According to ML-DFT (r2SCAN), BiF6HgLi in P-31c, trigonal has an ε_inf of 2.95.
At the ML-hybrid DFT (HSE06) level, F22Ga3Mg3SbTl4 in Imma, orthorhombic shows an ε_inf of 2.51.
According to ML-hybrid DFT (HSE06), Zn2SeO5 in C2/c has an ε_inf of 3.79.
According to ML-r2SCAN+U and HSE06, Fe3Cr2P6TeO24 in R3 has an ε_inf of 3.51.
At the ML-DFT (r2SCAN) level, Ga2GeSiN4 in P21 shows an ε_inf of 5.52.
According to ML-hybrid DFT (HSE06), Nb2O13Se4 in Pc, monoclinic has an ε_inf of 3.87.
According to ML-HSE06, on the structure from r2SCAN+rVV10, Ag4AlS8Y3 in P2_1/c, monoclinic has an ε_∞ (HSE06) of 6.51.
According to ML-r2SCAN+U and HSE06, CrFeO6Te in P-31c, trigonal has an ε_inf of 4.94.